- amorphous Al2O3 covered by Zn3Sr: ML-r2SCAN meta-GGA (remark: a learned potential made the glass; this method failed a lab check) effective work function of the metal on the dielectric 3.32 eV
- amorphous Al2O3 covered by Pb3Mo, interfacial oxygen 2 nm⁻²: ML-r2SCAN meta-GGA (remark: a learned potential made the glass; this method failed a lab check) effective work function of the metal on the dielectric 4.40 eV
- amorphous HfSiO4 covered by crystalline MoZrC2, interfacial oxygen 2 nm⁻²: ML-r2SCAN meta-GGA (remark: a learned potential made the glass; this method failed a lab check) effective work function of the metal on the dielectric 4.22 eV
- amorphous ZrO2 covered by Zr3Sr: ML-r2SCAN meta-GGA (remark: a learned potential made the glass; this method failed a lab check) effective work function of the metal on the dielectric 3.55 eV
- amorphous Al2O3 covered by Y3Nb: ML-r2SCAN meta-GGA (remark: a learned potential made the glass; this method failed a lab check) effective work function of the metal on the dielectric 3.40 eV
- amorphous HfSiO4 covered by GaLu: ML-r2SCAN meta-GGA (remark: a learned potential made the glass; this method failed a lab check) effective work function of the metal on the dielectric 3.73 eV
- amorphous Al2O3 covered by Sb3Y: ML-r2SCAN meta-GGA (remark: a learned potential made the glass; this method failed a lab check) effective work function of the metal on the dielectric 4.03 eV
- amorphous HfO2 covered by LuTi, interfacial oxygen 4.5 nm⁻²: ML-r2SCAN meta-GGA (remark: a learned potential made the glass; this method failed a lab check) effective work function of the metal on the dielectric 3.35 eV
- amorphous HfO2 covered by largely disordered ReTi: ML-r2SCAN meta-GGA (remark: a learned potential made the glass; this method failed a lab check) effective work function of the metal on the dielectric 3.88 eV
- amorphous ZrO2 covered by crystalline CaHf: ML-r2SCAN meta-GGA (remark: a learned potential made the glass; this method failed a lab check) effective work function of the metal on the dielectric 3.51 eV
- largely disordered MoPd on amorphous ZrO2 with 4.5 O/nm² between them: ML-r2SCAN meta-GGA (remark: a learned potential made the glass; this method failed a lab check) effective work function of the metal on the dielectric 4.71 eV
- amorphous ZrO2 covered by AuTc, interfacial oxygen 4.5 nm⁻²: ML-r2SCAN meta-GGA (remark: a learned potential made the glass; this method failed a lab check) effective work function of the metal on the dielectric 5.11 eV